Machine-learning estimates, not calculations

formula; theory; remark; work of separation [J m⁻²]
TaB₂(0001) on a TaAs₂(201̄) substrate; surrogate r²SCAN+rVV10; -; 3.8
Fm-3m Co2MnGa(111) on I-42d CuBS2(110); surrogate r²SCAN+rVV10; this method failed a lab check: work of separation; 2.05
Ta₅N₆(101̄0) on a SrTe(100) substrate; surrogate r²SCAN+rVV10; this method failed a lab check: work of separation; 1.46
NiB(010) on a FePt(001) substrate; surrogate r²SCAN+rVV10; -; 4.61
Y₄C₅(010) on a LaMg₃(100) substrate; surrogate r²SCAN+rVV10; -; 2.04
CoGe₂(110) on a FeSe₂(010) substrate; surrogate r²SCAN+rVV10; this method failed a lab check: work of separation; 1.51
P-6m2 ZrTe(10-10) on Pm-3m LuPd(100); surrogate r²SCAN+rVV10; -; 1.88
P4/mbm Mo3B2(110) on Pm-3m TmTl(110); surrogate r²SCAN+rVV10; -; 3.37
MoP₂(111) on a Nd(0001) substrate; surrogate r²SCAN+rVV10; -; 2.92
YNi₂(111) on a CoGa₃(111) substrate; surrogate r²SCAN+rVV10; -; 3.09
CuAlSe₂(110) on a TiNb₃O₆(101̄1) substrate; surrogate r²SCAN+rVV10; -; 1.23
Pm-3m VTc(111) on Pm-3n W(111); surrogate r²SCAN+rVV10; -; 7.03
P42/mnm MgF2(100) on P63/mmc LiO(11-20); surrogate r²SCAN+rVV10; -; 1.21
Li(111) on a Pt(100) substrate; surrogate r²SCAN+rVV10; -; 4.13
FeNi₃(100) on a tetragonal YSi₂(001) substrate; surrogate r²SCAN+rVV10; -; 4.14
Pm-3m MgPd(100) on Pm-3m PrMg(100); surrogate r²SCAN+rVV10; -; 2.86
ZrS(001) on an YIr₂(110) substrate; surrogate r²SCAN+rVV10; -; 2.7
Na₂O(110) on a NdSF(001) substrate; surrogate r²SCAN+rVV10; -; 0.81
Mg(0001) on a ZrH₂(101) substrate; surrogate r²SCAN+rVV10; -; 1.61
TbAs(100) on a NiMnSb(111) substrate; surrogate r²SCAN+rVV10; -; 2
R-3 Mo3Te4(10-11) on C2/m Ta2Te3(20-1); surrogate r²SCAN+rVV10; -; 0.33
Cu(100) on a HfB₂(112̄0) substrate; surrogate r²SCAN+rVV10; -; 3.83
P4/mbm Ta3B2(110) on P63/mmc Os(10-10); surrogate r²SCAN+rVV10; -; 5.91
PaIr₃(110) on a hexagonal Co(101̄0) substrate; surrogate r²SCAN+rVV10; -; 4.64
NbO(100) on a Cu₂HgSiTe₄(001) substrate; surrogate r²SCAN+rVV10; this method failed a lab check: work of separation; 2.78
F-43m TiPtSn(100) on Pm-3m RbCaF3(100); surrogate r²SCAN+rVV10; -; 0.76
tetragonal YSi₂(001) on a Ni₃C(112̄3) substrate; surrogate r²SCAN+rVV10; -; 3.71
P63/mmc Ta3AlC2(0001) on P63/mmc ZrNi3(10-10); surrogate r²SCAN+rVV10; -; 5.25
TiSe₂(0001) on a RbLaO₂(0001) substrate; surrogate r²SCAN+rVV10; this method failed a lab check: work of separation; 0.41
Pbcn W2C(010) on Fm-3m Li3Sb(111); surrogate r²SCAN+rVV10; this method failed a lab check: work of separation; 2.08
HfB₂(101̄1) on a LiBr(110) substrate; surrogate r²SCAN+rVV10; this method failed a lab check: work of separation; 0.59
TmAu(110) on a Hf₃Si₂(100) substrate; surrogate r²SCAN+rVV10; -; 2.82